amorphous As45Si6Ge45Se4 by ML-r²SCAN+D3 (remark: a learned potential made the glass) → energy of formation -0.05 eV atom⁻¹
Te-As-Ge-Si glass (4 at.% As, 3 at.% Ge and 2 at.% Si, balance Te) by ML-r²SCAN+D3 (remark: a learned potential made the glass) → energy of formation 0.12 eV atom⁻¹
Se-Sb-Te-Ga glass (37 at.% Sb, 11 at.% Te and 7 at.% Ga, balance Se) by ML-r²SCAN+D3 (remark: a learned potential made the glass) → energy of formation -0.20 eV atom⁻¹
aluminum lanthanum silicon oxide glass (Al₀.₅₃La₀.₂₅Si₀.₂₂O₁.₆₁) by ML-r²SCAN (remark: a learned potential made the glass) → energy of formation -3.26 eV atom⁻¹
Se-Ge-Sb-Te glass (27 at.% Ge, 23 at.% Sb and 14 at.% Te, balance Se) by ML-r²SCAN+D3 (remark: a learned potential made the glass) → energy of formation -0.07 eV atom⁻¹
amorphous Al51La29Si20 oxynitride with 37% N by ML-r²SCAN (remark: a learned potential made the glass) → energy of formation -2.53 eV atom⁻¹
Sb-S glass (43 at.% S, balance Sb) by ML-r²SCAN+D3 (remark: a learned potential made the glass) → energy of formation -0.10 eV atom⁻¹
aluminum tantalum silicon titanium oxide glass (Al₀.₄₈Ta₀.₄₁Si₀.₀₇Ti₀.₀₄O₁.₉₆₅) by ML-r²SCAN (remark: a learned potential made the glass) → energy of formation -3.02 eV atom⁻¹
S-Sb-Si glass (12 at.% Sb and 6 at.% Si, balance S) by ML-r²SCAN+D3 (remark: a learned potential made the glass) → energy of formation -0.10 eV atom⁻¹
amorphous As51Ta49 oxynitride with 21% N by ML-r²SCAN (remark: a learned potential made the glass) → energy of formation -2.06 eV atom⁻¹
SiYON glass (27.9 at.% Si, 7.4 at.% Y, 60.1 at.% O and 4.5 at.% N) by ML-r²SCAN (remark: a learned potential made the glass) → energy of formation -2.93 eV atom⁻¹
Te-Ga-Ge-Si-Se glass (28 at.% Ga, 12 at.% Ge, 11 at.% Si and 7 at.% Se, balance Te) by ML-r²SCAN+D3 (remark: a learned potential made the glass) → energy of formation -0.19 eV atom⁻¹